Machine-learning estimates, not calculations

Pm-3m YAg(110) on Fd-3m HfW2(100) by ML-predicted r2SCAN+rVV10 → work of separation 3.4 J/m²
Cr5B3(001) (I4/mcm) deposited on Ba3GeO(010) (Pnma) by ML-predicted r2SCAN+rVV10 (remark: this method failed a lab check: work of separation) → work of separation 1.58 J/m²
Rh(111)/tugarinovite-structured WO2(100) by ML-predicted r2SCAN+rVV10 (remark: this method has passed no lab check, and failed one on pairs that react) → work of separation 2.23 J/m²
Ce(001)/rock salt-structured TiC(001) by ML-predicted r2SCAN+rVV10 (remark: this method has passed no lab check, and failed one on pairs that react) → work of separation 2.36 J/m²
CoGe2(201) (Cmce) deposited on Sc5Si3(10-10) (P63/mcm) by ML-predicted r2SCAN+rVV10 → work of separation 2.91 J/m²
Pnma Ru4Si3(001) on R-3m RbErS2(0001) by ML-predicted r2SCAN+rVV10 (remark: this method failed a lab check: work of separation) → work of separation 0.38 J/m²
LaSn3(110) (Pm-3m) deposited on NbIr(110) (P4/mmm) by ML-predicted r2SCAN+rVV10 → work of separation 2.82 J/m²
RbLuSe2(10-11) (R-3m) deposited on Ba3P14(010) (P21/c) by ML-predicted r2SCAN+rVV10 → work of separation 0.39 J/m²
YB2(10-11) (P6/mmm) deposited on ScN(100) (Fm-3m) by ML-predicted r2SCAN+rVV10 (remark: this method failed a lab check: work of separation) → work of separation 1.49 J/m²
ZnTe(100) (F-43m) deposited on BeO2H2(011) (P212121) by ML-predicted r2SCAN+rVV10 → work of separation 0.55 J/m²
Nb3Te4(10-10) (P63/m) deposited on Cu6Sn5(001) (C2/c) by ML-predicted r2SCAN+rVV10 → work of separation 1.26 J/m²
Co(110) (Fm-3m) deposited on MgBe2N2(0001) (P-3m1) by ML-predicted r2SCAN+rVV10 (remark: this method failed a lab check: work of separation) → work of separation 2.01 J/m²